The numbers that follow are not calculations or measurements: all are machine-learned estimates of what the specified method would give. Some random noise has been added.

As for the nitrogen-on-Ge substitution placed at the Ru-on-Ge (111) interface (remark: an idealized interface), the segregation energy per dopant atom with ML-estimated DFT-r2SCAN comes out at -1.9 eV.
Entry for the gallium-on-Ge substitution in the interfacial region of MoSi2 (MoSi2 type)/Ge (110) (remark: an idealized interface): ML-estimated DFT-r2SCAN dopant segregation energy (positive if the dopant prefers the semiconductor interior to every interface site) = -0.4 eV.
Entry for interstitial tantalum sitting between the BeAu film and the Si (111) surface (remark: an idealized interface): ML-estimated DFT-r2SCAN dopant segregation energy (best interface site relative to the semiconductor interior, negative if the interface is preferred) = about -2.3 eV.
Q: What is the ML-estimated DFT-r2SCAN interface segregation energy for La5Si3 on Si (001) with one zinc atom in an interstitial position at the interface (remark: an idealized interface)? A: about -1.8 eV.
As for substitutional nitrogen at the interface that Si (110) forms with VN (remark: an idealized interface), the interfacial dopant segregation energy with ML-estimated DFT-r2SCAN comes out at -2.2 eV.
